formula; functional; remark; zero-frequency dielectric constant
amorphous Ge39Sb29Te11Se21; ML-r2SCAN; a learned potential made the glass; 30.1
a-LaZrON (22.8 at.% La, 15.2 at.% Zr, 57.1 at.% O and 5 at.% N); ML-r2SCAN; a learned potential made the glass; 25.6